Properties predicted by machine learning for possibly hypothetical materials (not calculations)

| Compound | Functional | ρ [g/cm3] |
|---|---|---|
| non-crystalline La2O3-Al2O3-SiO2 (molar ratio 59.8:18.7:21.4) | an ML model of a learned potential | 5.27 |
| non-crystalline Se92Ge8 | an ML model of a learned potential | 4.02 |
| non-crystalline Te81Ga19 | an ML model of a learned potential | 5.50 |
| non-crystalline Te69As31 | an ML model of a learned potential | 5.56 |
| non-crystalline Te78As14Ga8 | an ML model of a learned potential | 5.57 |
| non-crystalline SiAlScON (19.8 at.% Si, 13.6 at.% Al, 5.4 at.% Sc, 47.1 at.% O and 14.1 at.% N) | an ML model of a learned potential | 2.82 |
| non-crystalline As32Sb31S21Si11Te5 | an ML model of a learned potential | 4.47 |
| non-crystalline Te50Sb28Ge22 | an ML model of a learned potential | 5.82 |
| non-crystalline Se62Si27Ge11 | an ML model of a learned potential | 3.36 |
| amorphous Si50Al50 oxynitride with 26% N | an ML model of a learned potential | 2.74 |
| non-crystalline Si0.5Ta0.5O1.9N0.23 | an ML model of a learned potential | 4.72 |
| amorphous Si73Y23Al4 oxide | an ML model of a learned potential | 2.88 |